Surrogate-model predictions

{"compound": "cubic NbIr3 (110) deposited on tetragonal CuAlS2 (101)", "method": "ML-r²SCAN+rVV10", "remark": "this method failed a lab check: work of separation", "work of separation W_sep [J/m²]": 2.29}
{"compound": "cubic ScB12 (110) deposited on monoclinic NbSb2 (20-1)", "method": "ML-r²SCAN+rVV10", "work of separation W_sep [J/m²]": 2}
{"compound": "cubic GeTe (111) deposited on orthorhombic BaBr2 (001)", "method": "ML-r²SCAN+rVV10", "work of separation W_sep [J/m²]": 0.31}
{"compound": "hexagonal Nb2AlC (0001) deposited on rhombohedral MnTiO3 (10-14)", "method": "ML-r²SCAN+rVV10", "remark": "this method failed a lab check: work of separation", "work of separation W_sep [J/m²]": 2.79}
{"compound": "cubic MgAu (111) deposited on monoclinic Y2SiO5 (11-1)", "method": "ML-r²SCAN+rVV10", "remark": "this method failed a lab check: work of separation", "work of separation W_sep [J/m²]": 1.4}
{"compound": "Si-terminated caesium chloride-type RuSi (111)/Nb (110) interface", "method": "ML-r²SCAN+rVV10", "remark": "this method has passed no lab check, and failed one on pairs that react", "work of separation W_sep [J/m²]": 4.05}
{"compound": "cubic LaNi2 (100) deposited on hexagonal Ti3AlC2 (0001)", "method": "ML-r²SCAN+rVV10", "work of separation W_sep [J/m²]": 3.49}
{"compound": "cubic Ti3InN (110) deposited on cubic CoCr2O4 (110)", "method": "ML-r²SCAN+rVV10", "remark": "this method failed a lab check: work of separation", "work of separation W_sep [J/m²]": 4.03}
{"compound": "cubic Ta (110) deposited on TiO2 (112) (I4_1/amd)", "method": "ML-r²SCAN+rVV10", "remark": "this method failed a lab check: work of separation", "work of separation W_sep [J/m²]": 2.61}
{"compound": "orthorhombic Cu3Al (001) deposited on cubic Au (111)", "method": "ML-r²SCAN+rVV10", "work of separation W_sep [J/m²]": 2.79}
{"compound": "Pnma SrRuO3(100) on P4/mmm MnPt(110)", "method": "ML-r²SCAN+rVV10", "work of separation W_sep [J/m²]": 2.51}
{"compound": "TaN (10-10) (P-6m2) deposited on monoclinic CuNbO3 (110)", "method": "ML-r²SCAN+rVV10", "remark": "this method failed a lab check: work of separation", "work of separation W_sep [J/m²]": 1.54}